Estimates, from a fitted model

For each compound: ML-estimated volume per atom [Å³]; ML-estimated Debye θ [K]; ML-estimated tensile modulus [gigapascals]; ML-estimated formation enthalpy per atom [eV/atom]; ML-estimated total thermal conductivity [W/(cm K)]
K2Ba2(SO4)3 15.0, 316, 50, -2.36, 0.0146
RbCa2As3O10 15.0, 369, 79, -2.19, 0.0188
Bi2.7P0.3H6C3S3O14 12.8, 251, 36, -1.18, 0.0106
Ce2Ta2C3 (C2/m) 15.8, 331, 200, -0.63, 0.078
SeAsH9Si3OF4 (P212121) 13.4, 204, 13, -1.03, 0.0119
trigonal Sr8Ga7C4Cl9 (P3m1, #156) 23, 277, 65, -1.41, 0.0198
orthorhombic Cs2TaCuS4 (Fddd, #70) 31, 155, 23, -1.25, 0.0095
InNi2BP2O10 10.6, 553, 160, -2.19, 0.0367